These calculated values have been blurred a little, so none is exact

alpha-quartz SiO2 (space group P3221), nearest-neighbor pair of a vacancy on the O site and Al substituting for Si
functional: approximate HSE06
binding energy (positive if they attract) (Al_Si(-1) + v_O(+2) → Al_Si–v_O(+1)): 3.09 eV

θ-Al2O3 (space group C2/m), Mg_Al-N_O pair
functional: approximate HSE06
charge-conserving binding energy for Mg_Al(0) + N_O(+2) → Mg_Al–N_O(+2): 1.12 eV

wurtzite GaN, S at a site normally held by N directly beside a single Be atom replacing Ga
functional: approximate HSE06
E_B (neutral): 4 eV

monoclinic HfO2, Lu at a site normally held by Hf with the N_O substitutional defect as its nearest neighbour
functional: approximate HSE06
remark: the host may rearrange around Lu_Hf–N_O(+5); Lu_Hf–N_O(+5) may not be converged; N_O(+5) may not be converged
binding energy of the +5 complex: 1.33 eV

zinc-blende GaAs, Sn-on-Ga substitution in the first coordination shell of O occupying one As site
functional: approximate HSE06
remark: the host may rearrange around O_As(-1)
energy gain upon O_As(-1) + Sn_Ga(+1) → O_As–Sn_Ga(0): 1.23 eV

HfZrO4 (space group Pc), Ga on the Hf site paired with N on the O site, an ordered alloy
functional: approximate HSE06
remark: Ga_Hf–N_O(+4) has rearranged away from the named sites; the host may rearrange around N_O(+5); N_O(+5) may not be converged
energy released by the reaction Ga_Hf(-1) + N_O(+5) → Ga_Hf–N_O(+4): 2.33 eV

c-BN, nearest-neighbor pair of a magnesium atom occupying a boron site and a magnesium atom occupying a boron site
functional: approximate HSE06
binding energy associated with Mg_B(-1) + Mg_B(-1) → Mg_B–Mg_B(-2): -0.56 eV

wurtzite AlN (space group P63mc), 1NN complex of Sc at a site normally held by Al with Ca substituting for Al
functional: approximate HSE06
binding energy (positive if they attract) (between neutral defects): -0.05 eV

bixbyite In2O3, Si at an In site paired with Ti substituting for In
functional: approximate HSE06
pair binding energy at total charge +3: -0.64 eV

monoclinic Ga2O3, N_O substitutional defect adjacent to Ge on the Ga sublattice
functional: approximate HSE06
binding energy evaluated at the conduction band's bottom: 0.75 eV

monoclinic ZrO2, complex of Hf substituting for Zr and N on the O site
functional: approximate HSE06
charge-neutral pair binding energy: 0.36 eV